At the ML-r2SCAN level, Sr9Pr3Mg3In4N15 (R-3m) shows an E_form of -0.85 eV/atom.
According to ML-r²SCAN+rVV10, Cl4PbRb2 (I4/mmm) has an E_form of -1.89 eV/atom.
According to ML-r²SCAN+rVV10, CsPaSb2 (P-3m1) has an E_form of -0.61 eV/atom.
According to ML-r²SCAN+rVV10, C6H8Br2VO4 (P-1) has an E_form of -0.64 eV/atom.